Output of a DFT surrogate for known or invented materials:

When non-crystalline Sn<sub>4</sub>As<sub>25</sub>Te<sub>71</sub> (at.%) is calculated with ML-r2SCAN+rVV10 (remark: a learned potential made the glass), the ΔE<sub>f</sub> is 0.11 eV/atom.
When the (001) surface of RbIn(SO4)2 in C2/m is calculated with ML-r2SCAN+rVV10, the specific surface energy is 0.38 J m⁻².
We ran ML-r2SCAN with hybrid band edges on the interface between a-Ti<sub>0.9</sub>Nd<sub>0.1</sub>O<sub>1.95</sub> and GaN (remark: a learned potential made the glass; this method failed a lab check; 4f levels left out) and found that its ΔE<sub>c</sub> (insulator relative to the semiconductor) is 0.68 eV.
We ran ML-r2SCAN+rVV10 on the (100) surface of BaCaSnTe4 in P4/nbm and found that its ionization potential is 5.56 eV.